Estimates, from a fitted model

ML-estimated atomic volume [Å^3]:
BiNb4AsSeO15: 13.7
Sc0.02Zr2.98Bi (Pm-3n): 23
LiCl0.95F0.05: 16.7
Sn0.5Al0.5: 24
Al2AgCl2I3O: 32
Lu12Sc10Ni6Sn3Ge18: 19.2
Pr2IrPbO6: 14.2
Cs0.9Rb0.1BaFe3F12: 15.4